- (0 1 -1)-oriented C₁₂H₁₄N₄ surface (P-1, #2), from the bulk band edges: ML-r²SCAN+rVV10 valence band maximum below the vacuum level 5.19 eV
- silver lithium titanium telluride (AgLiTiTe₃) (C2/c, #15), (1 0 2) slab, from the bulk band edges: ML-r²SCAN+rVV10 valence band maximum below the vacuum level 5.00 eV
- Mg3Al2N4 (P21/c), (100) surface, from the bulk band edges: ML-r²SCAN valence band maximum below the vacuum level 4.47 eV
- gold aluminum fluoride (AuAl₇F₂₄) (I4/m, #87), (2 3 1) slab, from the bulk band edges: ML-r²SCAN valence band maximum below the vacuum level 10.32 eV